Machine-learning estimates (not first-principles results).

Na2CeOSe2 (space group No. 14) was studied in ML-r2SCAN, where its reflectance below the gap equals 0.17.
Within ML-HSE06, NaLi2Co3Te6 (space group No. 166) is found to have a reflectance below the gap of 0.33.
Within ML-r2SCAN, Sr2Mg3Co5H25 (space group No. 14) is found to have a reflectance below the gap of 0.14.
KTbS2 (space group No. 15) was studied in ML-HSE06, where its reflectance below the gap equals 0.12.
Within ML-HSE06, LiErS2 (space group R-3m) is found to have a reflectance below the gap of 0.15.
Within ML-HSE06, Sc3O2(BO3) (space group Pc) is found to have a reflectance below the gap of 0.13.
KPF6 (space group P1) was studied in ML-HSE06, where its reflectance below the gap equals 0.024.
Within ML-r2SCAN and r2SCAN+rVV10, Sb2SO6 (space group No. 18) is found to have a reflectance below the gap of 0.10.
Zn2InGa3Te6S2 (space group P1) was studied in ML-r2SCAN+rVV10 and PBEsol+U, where its reflectance below the gap equals 0.25.
Li5Se3S2O15F5 (space group No. 148) was studied in ML-r2SCAN and r2SCAN+rVV10, where its reflectance below the gap equals 0.047.
Within ML-r2SCAN and HSE06, K3YF6 (space group P21/c) is found to have a reflectance below the gap of 0.026.
Within ML-r2SCAN, LuSb7O19 (space group No. 188) is found to have a reflectance below the gap of 0.11.